Machine-learning estimates, not calculations

rhombohedral LaAlO3(10-14)/LaGaO3(100) by ML-estimated r2SCAN+rVV10 -> work of interfacial separation 3.45 J m-2
CaH2(011)/ZnAs(010) by ML-estimated r2SCAN+rVV10 -> work of interfacial separation 1.32 J m-2
GdAlO3(001)/SrO2(001) by ML-estimated r2SCAN+rVV10 -> work of interfacial separation 0.76 J m-2
PdSi(101)/Cu2CdGeTe4(001) by ML-estimated r2SCAN+rVV10 (remark: this method failed a lab check: work of separation) -> work of interfacial separation 1.11 J m-2
MnPt(110)/tetragonal BaTiO3(110) by ML-estimated r2SCAN+rVV10 (remark: this method failed a lab check: work of separation) -> work of interfacial separation 1.47 J m-2
PtSn2(111)/ZrTe2(0001) by ML-estimated r2SCAN+rVV10 -> work of interfacial separation 0.48 J m-2
ZrPtGe(001)/GeS2(001) by ML-estimated r2SCAN+rVV10 (remark: this method failed a lab check: work of separation) -> work of interfacial separation 1.05 J m-2
TiAl(101) deposited on BN(0001) (layered boron nitride type) by ML-estimated r2SCAN+rVV10 (remark: this method failed its lab check) -> work of separation (WoS) 0.29 J m-2
CuS(0001)/Pt5Se4(001) by ML-estimated r2SCAN+rVV10 -> work of interfacial separation 1.03 J m-2
LaOF(001)/YSF(0001) by ML-estimated r2SCAN+rVV10 -> work of interfacial separation 1.49 J m-2
Pm-3m ThTe(111) on Fm-3m PtIn2(111) by ML-estimated r2SCAN+rVV10 -> work of interfacial separation 2.19 J m-2
I4/mcm Cr5B3(101) on Pm-3m PrMg(110) by ML-estimated r2SCAN+rVV10 -> work of interfacial separation 3.43 J m-2
Nb3Se4(10-10)/SrO(100) by ML-estimated r2SCAN+rVV10 (remark: this method failed a lab check: work of separation) -> work of interfacial separation 0.86 J m-2
TaSe3(001)/HfTe3(001) by ML-estimated r2SCAN+rVV10 -> work of interfacial separation 0.3 J m-2
Fd-3m HfW2(111) on P-6m2 InSe(0001) by ML-estimated r2SCAN+rVV10 (remark: this method failed a lab check: work of separation) -> work of interfacial separation 2.3 J m-2
YAg(111)/K3P(0001) by ML-estimated r2SCAN+rVV10 (remark: this method failed a lab check: work of separation) -> work of interfacial separation 0.77 J m-2
CuCrO2(1-102)/MgO(100) by ML-estimated r2SCAN+rVV10 -> work of interfacial separation 1.65 J m-2
P6/mmm YbSi2(10-11) on I4/mmm Mn2Au(103) by ML-estimated r2SCAN+rVV10 -> work of interfacial separation 2.23 J m-2
P42/mnm RuO2(101) on P4/mmm CoPt(100) by ML-estimated r2SCAN+rVV10 -> work of interfacial separation 2.9 J m-2
Li(111)/MgAl2Se4(0001) by ML-estimated r2SCAN+rVV10 (remark: this method failed a lab check: work of separation) -> work of interfacial separation 0.45 J m-2
PtIn2(111)/TaN(10-10) (P-62m) by ML-estimated r2SCAN+rVV10 -> work of interfacial separation 2.4 J m-2
TiAl(101)/YCu5(0001) by ML-estimated r2SCAN+rVV10 -> work of interfacial separation 3.73 J m-2
LuMg(110)/SnO2(100) by ML-estimated r2SCAN+rVV10 (remark: this method failed a lab check: work of separation) -> work of interfacial separation 5.27 J m-2
Dy(0001)/CaAg(010) by ML-estimated r2SCAN+rVV10 -> work of interfacial separation 1.46 J m-2